# ML estimates for possibly hypothetical materials

| formula | space group | method | ε2 at 1.5 eV excluding the intraband (Drude) term |
|---|---|---|---|
| CaAlInGeRu₂ | Cmcm | ML-DFT (r2SCAN) | 18.9 |
| Sr₂Zr₇ | R-3m | ML-DFT (r2SCAN) | 28.1 |